# Learned estimates of DFT results for real and hypothetical materials (not simulated directly)

When PbSn0.25Hf0.75O3/LaScO3 on a (001) PbZr0.25Ti0.75O3 substrate is calculated with an ML model of a dielectric-dependent hybrid + spin-orbit coupling (remark: this method failed a lab check), the VBM of PbHf0.75Sn0.25O3 relative to LaScO3 is 0.7 eV.